Machine-learned estimates follow: all values approximate what the named method would give, and none is a calculation or measurement. Some random noise has been added.

The ML-HSE06 result for the neutral-state binding energy of the first-neighbour pair formed by Ba at a site normally held by Ge and a single Ru interstitial in SiGe (F-43m) is 2.9 eV.
The pairwise binding energy that ML-HSE06 assigns to Na substituting for Ge directly beside a vacant Ge site in SiGe (remark: all defects neutral) is 2.7 eV.
Within the ML-HSE06 approximation, the defect-pair binding energy (all species neutral, positive for attraction) for Pt occupying one Si site paired with one Cu atom in place of a host Si atom at nearest-neighbour distance in Si (Fd-3m) takes the value about 0.74 eV.
This section concerns germanium containing interstitial Ag attached to the P4V cluster, whose interstitial detachment energy (cost of moving the added interstitial far from the cluster, all species neutral) in ML-HSE06 is 3.89 eV.
Note on the complex formed when one Ru atom in an interstitial position joins a monovacancy with one S substituted in its first shell in Si (remark: all defects neutral): interstitial-to-cluster binding energy with ML-HSE06 is about 3.9 eV.
With exchange and correlation described by ML-HSE06, the defect-defect binding energy for an interstitial Cl atom and an interstitial Cr atom on neighbouring sites in germanium (remark: all defects neutral) is 0.2 eV.
For the binding energy (drop in energy from two distant neutral defects to one neutral pair) of a complex of Cd on a host lattice site and a single In atom replacing Ge at nearest-neighbour separation in germanium, ML-HSE06 yields 0.2 eV.
ML-HSE06 puts the total binding energy for a complex of one vacancy and two Sn and two Mg on adjoining lattice sites in Ge (Fd-3m) (remark: all defects neutral) at about 4.2 eV.
The ML-HSE06 result for the trap binding energy (last interstitial only, all species neutral, positive if trapped) of the complex formed when interstitial Na joins the vacancy-centred SeV cluster in Si is 2.2 eV.
Q: What is the ML-HSE06 defect binding energy (pair and separate parts all uncharged, positive means bound) for C at an interstitial site immediately neighbouring Ti at an interstitial site in Ge (Fd-3m)? A: about 2.45 eV.
The value we adopt for the ML-HSE06 neutral complex binding energy of a single Ba atom replacing Si adjacent to interstitial O in Si (Fd-3m) is about 1.55 eV.
Within ML-HSE06, the total binding energy (fully separated minus clustered, neutral charge states throughout) for a complex of one vacancy and one C and three As on adjoining lattice sites in silicon comes to 6.0 eV.
For a system consisting of the W interstitial with one Co atom in an interstitial position as its nearest neighbour in SiGe, ordered as zinc blende (the real alloy is random), the ML-HSE06 binding energy (separated minus paired, all defects neutral) is 0.97 eV.
If ML-HSE06 is used for a monovacancy with two Zn and two Bi substituted in its first shell in germanium (remark: all defects neutral), the resulting total vacancy-dopant binding energy is 5.5 eV.
[ML-HSE06] The binding energy (neutral pair relative to its separate neutral parts, positive if bound) for SiGe, ordered as zinc blende (the real alloy is random) with the V_Si defect sitting right next to Co on the Si sublattice is 0.3 eV.
